crystal & method & remark & estimated E$_{Tauc}$ [eV] \\
\hline
amorphous Ba70W30 oxide & ML-r2SCAN with HSE06's shift & a learned potential made the glass; this method failed a lab check & 4.53 \\
Ti$_{17}$Te$_{75}$Se$_{8}$ glass (at.%) & ML-r2SCAN with HSE06's shift & a learned potential made the glass; this method failed a lab check & 0.75 \\
(HfO$_{2}$)$_{0.43}$(SrO)$_{0.29}$(SiO$_{2}$)$_{0.28}$ glass & ML-r2SCAN with HSE06's shift & a learned potential made the glass; this method failed a lab check & 5.83 \\
Si$_{46}$Sb$_{14}$Te$_{21}$Se$_{19}$ glass (at.%) & ML-r2SCAN with HSE06's shift & a learned potential made the glass; this method failed a lab check & 1.04 \\